Neural-network predictions for real and hypothetical materials (not calculations)

ML-r2SCAN with HSE06 band edges run on AgZnAlF₆ (P-31c), Si atom occupying an Al lattice site, defect formation energy minimized over growth conditions (remark: further charges may be stable) finished: formation energy with Fermi level in mid gap = 1.7 eV
ML-r2SCAN+D3 run on Ge₄₉As₈Sb₆Te₈Se₂₉ glass (at.%) (remark: a learned potential made the glass) finished: formation energy = 0.0 eV/atom
ML-DFT-HSE06 run on Pt₃₁WS₃₂ (Imm2) finished: estimated band gap = 0.9 eV
ML-r2SCAN+rVV10 run on Ta₃₆Al₂₈Te₃₆ glass (at.%) (remark: a learned potential made the glass) finished: density = 8.3 g/cm³